Neural-network predictions

Ru6PdGa (Pm-3) / ML-DFT-r2SCAN / D(E_F): 1.02 per eV per atom